Surrogate-model predictions for materials that may not exist (not simulated directly)

1. hexagonal BiRh(101̄2) surface (space group P6₃/mmc): ML-r2SCAN meta-GGA surface energy 0.90 J/m²
2. cubic Fe₃Rh(211) surface (space group Pm3̄n): ML-r2SCAN meta-GGA surface energy 2.41 J/m²
3. tetragonal As₂BeSi₅(001) surface (space group P4̄m2): ML-r2SCAN+D4 surface energy 1.17 J/m²
4. DyTa2Ca4 (space group I4/mmm), (103) surface: ML-r2SCAN meta-GGA surface energy 0.72 J/m²
5. orthorhombic CaGeSn(100) surface (space group Cmcm): ML-r2SCAN+rVV10 surface energy 0.72 J/m²
6. hexagonal K₃S₂Te(112̄2) surface (space group P6̄2m): ML-r2SCAN+rVV10 surface energy 0.35 J/m²
7. tetragonal AcCoSi₃(110) surface (space group I4mm): ML-r2SCAN meta-GGA surface energy 1.23 J/m²
8. orthorhombic BeCs₂Ge(110) surface (space group Cmcm): ML-r2SCAN meta-GGA surface energy 0.19 J/m²
9. orthorhombic strontium chloride(010) surface (space group Pnnm): ML-r2SCAN meta-GGA surface energy 0.28 J/m²
10. Co6RhCuB4 (space group Pm), (001) surface: ML-r2SCAN meta-GGA surface energy 2.48 J/m²
11. orthorhombic Bi₂Co₂ScTa(103) surface (space group Pmn2₁): ML-r2SCAN meta-GGA surface energy 1.59 J/m²
12. orthorhombic O₅Ti₂V(100) surface (space group Cmcm): ML-r2SCAN meta-GGA surface energy 1.05 J/m²
13. orthorhombic AcBiNi₂O₅(101) surface (space group Pnma): ML-r2SCAN+U surface energy 0.91 J/m²
14. trigonal AgCdTe₃Zn(0001) surface (space group P3̄m1): ML-r2SCAN+rVV10 surface energy 0.16 J/m²
15. monoclinic O₄Tb₂Zn(001) surface (space group C2/m): ML-r2SCAN meta-GGA surface energy 0.77 J/m²
16. tetragonal Ir₂ZnZr(001) surface (space group P4/mmm): ML-r2SCAN meta-GGA surface energy 2.21 J/m²
17. CuAuSe4 (space group P2/c), (10-1) surface: ML-r2SCAN meta-GGA surface energy 0.29 J/m²
18. rhombohedral Br₂La₂S(0001) surface (space group R3̄m): ML-r2SCAN meta-GGA surface energy 0.03 J/m²
19. C14H12N4 (space group P-1), (001) surface: ML-r2SCAN meta-GGA surface energy 0.04 J/m²
20. orthorhombic K₂S₃Se(311) surface (space group Cmcm): ML-r2SCAN+rVV10 surface energy 0.28 J/m²
21. tetragonal Ru₂SbTi₅(112) surface (space group I4/mmm): ML-r2SCAN meta-GGA surface energy 1.88 J/m²
22. monoclinic Hf₃N₆TaTi₂(201̄) surface (space group C2/m): ML-r2SCAN meta-GGA surface energy 1.96 J/m²
23. Zr2GeC (space group P63/mmc), (10-10) surface: ML-r2SCAN meta-GGA surface energy 1.67 J/m²
24. cubic AgPd₄Zr(111) surface (space group F4̄3m): ML-DFT (PBEsol) surface energy 1.70 J/m²
25. KCaRu3GaBi4 (space group Pm), (210) surface: ML-r2SCAN+rVV10 surface energy 0.77 J/m²
26. monoclinic Cs₂O₃Pb(110) surface (space group Cc): ML-r2SCAN+rVV10 surface energy 0.39 J/m²
27. tetragonal BCo₂DyGa(001) surface (space group P4/mbm): ML-DFT (PBEsol) surface energy 1.99 J/m²
28. orthorhombic Cl₆IrZn₃(010) surface (space group Pmc2₁): ML-r2SCAN meta-GGA surface energy 0.11 J/m²
29. TcW2N4 (space group P42/mnm), (301) surface: ML-r2SCAN meta-GGA surface energy 2.17 J/m²
30. orthorhombic AlLa₂Ni₂(013) surface (space group Immm): ML-r2SCAN meta-GGA surface energy 1.03 J/m²
31. orthorhombic Bi₃Sc₄Se(130) surface (space group Cmmm): ML-r2SCAN meta-GGA surface energy 0.45 J/m²
32. Sr3PdN3 (space group P63/m), (10-11) surface: ML-r2SCAN meta-GGA surface energy 0.80 J/m²